# Machine-learning estimates

Compound	Space group	Case	Theory	Surface energy [J/m2]
orthorhombic ZrTa₂	Cmmm, No. 65	(511) surface	ML-DFT (r2SCAN)	2.14